Estimated by a model fitted to DFT

| Crystal | Theory | Remark | Work of separation [J/m²] |
|---|---|---|---|
| Ir(110) (Fm3̄m) grown on SnNb₂O₆(111̄) (C2/c) | surrogate r²SCAN+rVV10 | this method failed a lab check: work of separation | 1.7 |
| Ga₂AsP(100) (P4̄m2) [zincblende (110)] grown on YSF(101̄0) (P6₃/mmc) | surrogate r²SCAN+rVV10 | - | 0.8 |
| Pn-3m Cu2O(110) on Pm-3m RbCaF3(100) | surrogate r²SCAN+rVV10 | - | 0.9 |
| Ir(111) (Fm3̄m) grown on Mo₃Al₂C(100) (P4₁32) | surrogate r²SCAN+rVV10 | - | 4.7 |
| NiGe(101) (Pnma) grown on ErAs(100) (Fm3̄m) | surrogate r²SCAN+rVV10 | - | 1.9 |
| Fm-3m NbC(100) on Fm-3m Pb(110) | surrogate r²SCAN+rVV10 | - | 1 |
| Im-3m Nb(100) on R32 Ni3Se2(01-12) | surrogate r²SCAN+rVV10 | - | 3.7 |
| LaGa₂(101̄1) (P6/mmm) grown on Ba₂ZnO₃(001) (C2/c) | surrogate r²SCAN+rVV10 | this method failed a lab check: work of separation | 1.3 |
| Bi(0001)/BeAl₂O₄(100) stack | surrogate r²SCAN+rVV10 | this method failed a lab check: a work of adhesion's change between two substrates | 0.6 |
| PdTe(101̄0) (P6₃/mmc) grown on HfN(100) (Fm3̄m) | surrogate r²SCAN+rVV10 | - | 1.5 |
| Nb₂Se₃(101̄) (P2₁/m) grown on BaAg₅(112̄1) (P6/mmm) | surrogate r²SCAN+rVV10 | - | 1 |
| Nb₂AlC(0001) (P6₃/mmc) grown on Y₂Si₂O₇(110) (C2/m) | surrogate r²SCAN+rVV10 | this method failed a lab check: work of separation | 1.7 |
| Cu(111) (Fm3̄m) grown on Mg₂SiO₄(100) (Pnma) | surrogate r²SCAN+rVV10 | this method failed a lab check: work of separation | 0.9 |
| W(100) (Im3̄m) grown on MoTe₂(001) (P2₁/m) | surrogate r²SCAN+rVV10 | - | 2.2 |
| YbHg(110) (Pm3̄m) grown on Ta₃B₂(110) (P4/mbm) | surrogate r²SCAN+rVV10 | - | 2.8 |
| R-3m Bi(01-12) on P42/mnm IrO2(101) | surrogate r²SCAN+rVV10 | - | 1.5 |
| Pd(100) (Fm3̄m) grown on Ir₃Ge₇(100) (Im3̄m) | surrogate r²SCAN+rVV10 | - | 3.7 |
| P-62m TaN(10-10) on I4/mmm HfH2(112) | surrogate r²SCAN+rVV10 | - | 3.2 |
| ScB₂(101̄1) (P6/mmm) grown on HfMo₂(111) (Fd3̄m) | surrogate r²SCAN+rVV10 | - | 4.6 |
| Pb(111) (Fm3̄m) grown on HfS₂(0001) (P3̄m1) | surrogate r²SCAN+rVV10 | this method failed a lab check: work of separation | 0.5 |
| Be(0001) on Al2SiO5(001) (andalusite structure) | surrogate r²SCAN+rVV10 | this method failed a lab check: a work of adhesion's change between two substrates | 0.9 |
| CuAl₂(211) (I4/mcm) grown on SrSb₂O₆(101̄1) (P3̄1m) | surrogate r²SCAN+rVV10 | this method failed a lab check: work of separation | 2.1 |
| Ni₃Sn₄(001) (C2/m) grown on BaNb₂O₆(021) (C222₁) | surrogate r²SCAN+rVV10 | this method failed a lab check: work of separation | 0.6 |
| ScGe₂(001) (Cmcm) grown on CuAl₂(101) (I4/mcm) | surrogate r²SCAN+rVV10 | - | 2 |